{"compound": "TiSe2 contact to 1L GeSe", "method": "ML-r²SCAN+rVV10", "work of separation without relaxation [J/m²]": 0.34}
{"compound": "Ag(100) contact to 1L Bi2Se3", "method": "ML-r²SCAN+rVV10", "work of separation without relaxation [J/m²]": 0.83}
{"compound": "Ni(111) contact to 1L WSi2N4", "method": "ML-r²SCAN+rVV10", "work of separation without relaxation [J/m²]": 0.51}
{"compound": "HfSiS contact to 1L MoTe2", "method": "ML-r²SCAN+rVV10", "work of separation without relaxation [J/m²]": 0.32}
{"compound": "Ti2CCl2 contact to 1L TiS3", "method": "ML-r²SCAN+rVV10", "work of separation without relaxation [J/m²]": 0.28}
{"compound": "PdBi2 contact to 1L GaSe", "method": "ML-r²SCAN+rVV10", "work of separation without relaxation [J/m²]": 0.27}
{"compound": "NbN(100) contact to 1L SnSe", "method": "ML-r²SCAN+rVV10", "work of separation without relaxation [J/m²]": 1.52}
{"compound": "Pd(100) contact to 1L ZrNCl", "method": "ML-r²SCAN+rVV10", "work of separation without relaxation [J/m²]": 0.57}
{"compound": "monolayer WSSe (S side down) on Ta(111)", "method": "ML-r²SCAN+rVV10", "work of separation without relaxation [J/m²]": 2.24}
{"compound": "monolayer WSi2N4 on Zn(10-10)", "method": "ML-r²SCAN+rVV10", "work of separation without relaxation [J/m²]": 0.35}
{"compound": "Ti(10-10) contact to 1L MoSe2", "method": "ML-r²SCAN+rVV10", "work of separation without relaxation [J/m²]": 2.79}
{"compound": "PdTe2 contact to 1L HfSe2", "method": "ML-r²SCAN+rVV10", "work of separation without relaxation [J/m²]": 0.26}